* InBiTe3 (R3m), neutral Bi vacancy, Bi-rich: ML-r2SCAN+rVV10 formation energy E_f 1.80 eV